compound  symmetry  system  method  remark  result
InCr gate on hafnium oxide  -  -  ML-r²SCAN  a learned potential made the glass  unrelaxed work of separation 0.67 J/m²
LaSc$_{0.75}$In$_{0.25}$O$_3$/SrZr$_{0.75}$Hf$_{0.25}$O$_3$ interface on SrTiO$_3$(001)  -  -  an ML model of a dielectric-dependent hybrid+SOC  this method failed a lab check  hole barrier from the first layer into the second 0.56 eV
CuO$_2$  No. 5  (010) facet  ML-r²SCAN  -  work function 6.09 eV
amorphous Ta40Li32Zr28 oxide  -  -  ML-r2SCAN with HSE06's shift  a learned potential made the glass; this method failed a lab check  estimated Tauc gap 4.88 eV
As$_2$Gd$_2$O$_2$PZn  No. 115  -  ML-r²SCAN  -  formation energy -1.95 eV per atom
Al$_6$B$_2$Mg$_9$Pt  No. 137  -  ML-r²SCAN  -  formation energy -0.12 eV per atom
Zr3Mo2B8N  P-6m2  -  ML-r²SCAN  -  resistivity at 300 K 19.3 μΩ cm
bismuth zirconium tantalum oxide glass (Zr/(Bi+Zr+Ta) = 0.23, Ta/(Bi+Zr+Ta) = 0.21)  -  -  ML-r2SCAN+rVV10  a learned potential made the glass  density 7.84 g/cm³